Surrogate-model predictions

zinc-blende ZnSe, nearest-neighbor pair of substitutional Sn on the Zn sublattice and Li substituting for Zn
functional: surrogate HSE06
complex binding energy, Li_Zn(-1) + Sn_Zn(0) → Li_Zn–Sn_Zn(-1): 0.13 eV